A fitted model's guesses (not simulated directly).

With ML-r²SCAN, we obtain for the Ag host with Tl solute at T = 600 K a Gibbs free energy of grain boundary segregation of -0.2 eV.
Calculations on Br in Co at 700 K with ML-r²SCAN yield a Gibbs free energy of grain boundary segregation of -1.2 eV.
With ML-r²SCAN, we obtain for the Cu host with Ge solute at T = 800 K a Gibbs free energy of grain boundary segregation of -0.4 eV.
Calculations on the Al host with Pd solute at T = 550 K with ML-r²SCAN yield a Gibbs free energy of grain boundary segregation of -0.4 eV.
Calculations on the Ag host with H solute at T = 600 K with ML-r²SCAN yield a Gibbs free energy of grain boundary segregation of 0.0 eV.
Calculations on Se in Cu at 400 K with ML-r²SCAN yield a Gibbs free energy of grain boundary segregation of -0.9 eV.
Calculations on Tc in Cu at 700 K with ML-r²SCAN yield a Gibbs free energy of grain boundary segregation of -0.3 eV.
Calculations on the Au host with Ti solute at T = 550 K with ML-r²SCAN yield a Gibbs free energy of grain boundary segregation of -0.1 eV.
With ML-r²SCAN, we obtain for the Cu host with Br solute at T = 800 K a Gibbs free energy of grain boundary segregation of -1.1 eV.
Calculations on the Ag host with La solute at T = 800 K with ML-r²SCAN yield a Gibbs free energy of grain boundary segregation of -0.9 eV.
With ML-r²SCAN, we obtain for the Co host with H solute at T = 600 K a Gibbs free energy of grain boundary segregation of -0.2 eV.
With ML-r²SCAN, we obtain for the Ag host with Fe solute at T = 650 K a Gibbs free energy of grain boundary segregation of -0.1 eV.
With ML-r²SCAN, we obtain for the Cu host with H solute at T = 550 K a Gibbs free energy of grain boundary segregation of -0.2 eV.
Calculations on the Ta host with Zr solute at T = 800 K with ML-r²SCAN yield a Gibbs free energy of grain boundary segregation of -0.5 eV.
Calculations on the Au host with Pd solute at T = 550 K with ML-r²SCAN yield a Gibbs free energy of grain boundary segregation of -0.1 eV.
Calculations on Ca dissolved in Co (hcp) at 750 K with ML-r²SCAN yield a Gibbs free energy of grain boundary segregation of -1.3 eV.
With ML-r²SCAN, we obtain for the Ti host with Pt solute at T = 400 K a Gibbs free energy of grain boundary segregation of -0.4 eV.
With ML-r²SCAN, we obtain for the Ta host with Ni solute at T = 550 K a Gibbs free energy of grain boundary segregation of -1.3 eV.
With ML-r²SCAN, we obtain for O in Al at 650 K a Gibbs free energy of grain boundary segregation of -0.3 eV.
With ML-r²SCAN, we obtain for the Al host with Sc solute at T = 550 K a Gibbs free energy of grain boundary segregation of -0.4 eV.
With ML-r²SCAN, we obtain for N in Ta at 850 K a Gibbs free energy of grain boundary segregation of -1.2 eV.
With ML-r²SCAN, we obtain for the Ta host with Li solute at T = 400 K a Gibbs free energy of grain boundary segregation of -0.9 eV.
Calculations on the Al host with Ta solute at T = 550 K with ML-r²SCAN yield a Gibbs free energy of grain boundary segregation of -0.3 eV.
Calculations on the Ir host with Te solute at T = 400 K with ML-r²SCAN yield a Gibbs free energy of grain boundary segregation of -1.4 eV.
With ML-r²SCAN, we obtain for the Pt host with Ca solute at T = 700 K a Gibbs free energy of grain boundary segregation of -0.8 eV.
With ML-r²SCAN, we obtain for the Ru host with Ti solute at T = 450 K a Gibbs free energy of grain boundary segregation of -0.3 eV.
With ML-r²SCAN, we obtain for the Mo host with I solute at T = 800 K a Gibbs free energy of grain boundary segregation of -1.7 eV.
Calculations on the Al host with Pd solute at T = 850 K with ML-r²SCAN yield a Gibbs free energy of grain boundary segregation of -0.4 eV.
Calculations on Al in W at 700 K with ML-r²SCAN yield a Gibbs free energy of grain boundary segregation of -0.5 eV.
Calculations on P in Ir at 450 K with ML-r²SCAN yield a Gibbs free energy of grain boundary segregation of -1.8 eV.
With ML-r²SCAN, we obtain for the Pd host with Sn solute at T = 850 K a Gibbs free energy of grain boundary segregation of -0.2 eV.
With ML-r²SCAN, we obtain for the Ni host with Br solute at T = 600 K a Gibbs free energy of grain boundary segregation of -1.3 eV.